Estimated by a model fitted to DFT

Formula; Symmetry; System; Theory; Remark; Transition level below conduction band (+1/-1) [eV]
tetragonal SrTiO3; I4/mcm; As on Ti's site next to Hf on Ti's site; ML-HSE06; shallow levels aren't counted; 0.43